Estimated by a model fitted to DFT

| Compound | Space group | Case | Method | Migration barrier [eV] |
|---|---|---|---|---|
| La2O3 | P-3m1 | Nb migration by the vacancy mechanism, hexagonal, on La's site, paired with a vacancy of La, charge -2 | ML-r2SCAN | 1.96 |
| bixbyite In2O3 | Ia-3, No. 206 | migration of the N interstitial, q = -1 | surrogate r2SCAN | 1.84 |